Surrogate-model predictions (not simulated directly).

formula  symmetry  case  theory  remark  result
Be3W8Se16  R-3m  (0001) surface  ML-r2SCAN+rVV10  -  surface energy γ 0.37 J/m2
CuZn(110) on Si3N4(10−10) (β-silicon nitride structure)  -  -  ML-r2SCAN+rVV10 with HSE06 band edges  -  electron Schottky barrier 3.57 eV
AgInMo2O8  P2/c  -  ML-HSE06  -  electronic dielectric constant 4.88
Ag3Cu/HfO2 interface  -  -  ML-r²SCAN  a learned potential made the glass; this method failed a lab check  Φm,eff 4.03 eV
Sb2Pd6W  #164  -  ML-r2SCAN, quasi-harmonic to first order  -  mean linear thermal expansion coefficient at 300 K from r2SCAN 13.7 ×10⁻⁶ K⁻¹
crystalline HfZrC2/Al2O3 interface, interfacial oxygen 7 nm⁻²  -  -  ML-r²SCAN  a learned potential made the glass; this method failed a lab check  Φm,eff 4.13 eV
Ti0.9Sc0.1O1.95/InSb gate stack  -  -  ML-r2SCAN with hybrid band edges  a learned potential made the glass; this method failed a lab check  conduction band step from InSb to Ti0.9Sc0.1O1.95 1.77 eV
NbS2 contact to single-layer BiOCl  -  -  ML-r2SCAN+rVV10  -  unrelaxed separation energy per unit area 0.22 J/m2
amorphous SiO2/HfO2 stack with an oxide layer whose cations are 75% magnesium and 25% tungsten  -  -  ML-r²SCAN  a learned potential made the glass; this method failed a lab check; the HfO2 is largely crystalline  ΔVth -0.258 V
Ni(001) on Na2O(111) (antifluorite structure)  -  -  ML-r2SCAN+rVV10 with HSE06 band edges  -  electron Schottky barrier 2.51 eV
V2SmCeBaPO12  #14  -  ML-r2SCAN+U+rVV10  -  formation energy -3.09 eV atom⁻¹
Zn3YAs3  #194  at 300 K  ML-r2SCAN+rVV10  -  lattice thermal conductivity without isotope scattering 2.98 W m⁻¹ K⁻¹